Machine-learning estimates, not calculations

- 4H-SiC (P63mc), S on C's site next to Se on Si's site: estimated HSE06 (remark: shallow levels aren't counted) energy of the +1/0 transition below the conduction band bottom 0.53 eV
- monoclinic HfO2, extra, interstitial nitrogen atom beside substitutional beryllium on the hafnium sublattice: surrogate HSE06 (remark: shallow levels aren't counted) ε(+1/0) − E_V 2 eV